Rough figures, taken from calculations and perturbed at random

When Ti substituting for Zr as a nearest neighbour of the Y_Zr substitutional defect in monoclinic ZrO2 is calculated with approximate HSE06, the binding energy (positive if they attract) (Fermi level at the conduction band's bottom) is -0.2 eV.
When C in place of one As atom paired with a H atom at an interstitial site in cubic BAs (F-43m) is calculated with approximate HSE06, the defect-pair binding energy for C_As(-1) + H_i(0) → C_As–H_i(-1) is 0.65 eV.
We ran approximate HSE06 on the nearest-neighbour pair of the Al monovacancy and substitutional O on the As site in zinc-blende AlAs (remark: v_Al can rearrange into a lower defect) and found that its complex binding energy for total charge +1 is 1.61 eV.
When Sc on the Hf site next to Zr at a Hf site in o-HfO2 (Pca21) is calculated with approximate HSE06 (remark: the host may rearrange around Sc_Hf(+1)), the binding energy (Fermi level at the host's own trapped hole's level) is -0.03 eV.